## non-crystalline Si-Sb-Ge (5 at.% Sb and 3 at.% Ge, balance Si)
ML-r²SCAN+rVV10 results
remark: a learned potential made the glass
ΔE_form: 0.22 eV/atom

## non-crystalline silicon tantalum oxide (Si0.69Ta0.31O2.155)
ML-r²SCAN+rVV10 results
remark: a learned potential made the glass
ΔE_form: -2.97 eV/atom

## amorphous W92Hf8 at 2.267 g/cm³
ML-r²SCAN+rVV10 results
remark: a learned potential made the glass
ΔE_form: 0.53 eV/atom

## a-Cu3Nb2
ML-r2SCAN results
remark: a learned potential made the glass
ΔE_form: 0.15 eV/atom

## non-crystalline titanium silicon phosphorus oxide (Ti0.53Si0.36P0.11O2.055)
ML-r²SCAN+rVV10 results
remark: a learned potential made the glass
ΔE_form: -3.04 eV/atom

## non-crystalline Ge-doped HfO2 (20 cation % Ge)
ML-r²SCAN+rVV10 results
remark: a learned potential made the glass
ΔE_form: -3.32 eV/atom

## amorphous Ge42In11Se21Te26
ML-r²SCAN+rVV10 results
remark: a learned potential made the glass
ΔE_form: -0.08 eV/atom

## non-crystalline SiN1.128 (density 2.694 g/cm³)
ML-r²SCAN+rVV10 results
remark: a learned potential made the glass
ΔE_form: -0.92 eV/atom

## amorphous Si76P14La10 oxide
ML-r²SCAN+rVV10 results
remark: a learned potential made the glass
ΔE_form: -2.95 eV/atom

## amorphous Te60La32Mg8 oxide
ML-r²SCAN+rVV10 results
remark: a learned potential made the glass
ΔE_form: -2.06 eV/atom

## amorphous Fe36B26Co29Zr9
ML-r2SCAN results
remark: a learned potential made the glass
ΔE_form: -0.09 eV/atom

## non-crystalline Se-Ge-Te (31 at.% Ge and 20 at.% Te, balance Se)
ML-r²SCAN+rVV10 results
remark: a learned potential made the glass
ΔE_form: -0.12 eV/atom

## non-crystalline Sn-Se-Sb (36 at.% Se and 27 at.% Sb, balance Sn)
ML-r²SCAN+rVV10 results
remark: a learned potential made the glass
ΔE_form: -0.13 eV/atom

## amorphous Mo60Zr40 oxide
ML-r²SCAN+rVV10 results
remark: a learned potential made the glass
ΔE_form: -2.78 eV/atom

## a-Y-Co-B (28 at.% Co and 18 at.% B, balance Y)
ML-r2SCAN results
remark: a learned potential made the glass
ΔE_form: -0.04 eV/atom

## non-crystalline Se-Te-Ta (40 at.% Te and 12 at.% Ta, balance Se)
ML-r²SCAN+rVV10 results
remark: a learned potential made the glass
ΔE_form: -0.17 eV/atom

## non-crystalline yttrium zirconium hafnium oxide (Y0.36Zr0.34Hf0.3O1.82)
ML-r²SCAN+rVV10 results
remark: a learned potential made the glass
ΔE_form: -3.77 eV/atom

## non-crystalline Te-Ge-Se-Ta (18 at.% Ge, 7 at.% Se and 6 at.% Ta, balance Te)
ML-r²SCAN+rVV10 results
remark: a learned potential made the glass
ΔE_form: -0.01 eV/atom

## non-crystalline Se-As-Sn-Sb (39 at.% As, 15 at.% Sn and 3 at.% Sb, balance Se)
ML-r²SCAN+rVV10 results
remark: a learned potential made the glass
ΔE_form: -0.09 eV/atom

## amorphous As47Sn30Ag23 oxide
ML-r²SCAN+rVV10 results
remark: a learned potential made the glass
ΔE_form: -1.45 eV/atom

## amorphous Ge28Se63S9
ML-r²SCAN+rVV10 results
remark: a learned potential made the glass
ΔE_form: -0.17 eV/atom

## amorphous Ga5Si4Te91
ML-r²SCAN+rVV10 results
remark: a learned potential made the glass
ΔE_form: 0.07 eV/atom

## non-crystalline tantalum bismuth lanthanum oxide (Ta0.72Bi0.18La0.1O2.22)
ML-r²SCAN+rVV10 results
remark: a learned potential made the glass
ΔE_form: -2.89 eV/atom

## amorphous Hf88Sr12 oxynitride with 37% N
ML-r²SCAN+rVV10 results
remark: a learned potential made the glass
ΔE_form: -2.93 eV/atom

## a-Mo-La-B (42 at.% La and 5 at.% B, balance Mo)
ML-r2SCAN results
remark: a learned potential made the glass
ΔE_form: 0.26 eV/atom

## a-Sn-Ge-Sb (6 at.% Ge and 5 at.% Sb, balance Sn)
ML-r²SCAN+rVV10 results
remark: a learned potential made the glass
ΔE_form: 0.14 eV/atom

## non-crystalline Hf-Te-Se (42 at.% Te and 3 at.% Se, balance Hf)
ML-r²SCAN+rVV10 results
remark: a learned potential made the glass
ΔE_form: -0.59 eV/atom

## non-crystalline tin gallium zinc oxide (Sn0.73Ga0.19Zn0.08O1.825)
ML-r²SCAN+rVV10 results
remark: a learned potential made the glass
ΔE_form: -1.77 eV/atom

## non-crystalline Si0.286C0.714:H (9 at.% H, density 2.234 g/cm³)
ML-r²SCAN+rVV10 results
remark: a learned potential made the glass
ΔE_form: 0.43 eV/atom

## non-crystalline BaLuON (38.9 at.% Ba, 13.7 at.% Lu, 23.7 at.% O and 23.7 at.% N)
ML-r²SCAN+rVV10 results
remark: a learned potential made the glass
ΔE_form: -1.96 eV/atom

## non-crystalline aluminum silicon phosphorus boron oxide (Al0.66Si0.14P0.12B0.08O1.69)
ML-r²SCAN+rVV10 results
remark: a learned potential made the glass
ΔE_form: -3.01 eV/atom

## amorphous Zn45Sc43La12 oxide
ML-r²SCAN+rVV10 results
remark: a learned potential made the glass
ΔE_form: -2.89 eV/atom